# ML estimates for possibly hypothetical materials (not calculations)

LiFeV2O7 (P1) / ML-r2SCAN+U / shear modulus: 36.2 GPa